* La3AlSe6 (Cmc21): ML-r²SCAN+rVV10 and r²SCAN square of the largest thickness-shear coupling factor k 0.1 %
* Ca2Hf2Pb3Se3O6 (P222): ML-r²SCAN+rVV10 and r²SCAN square of the largest thickness-shear coupling factor k 0.7 %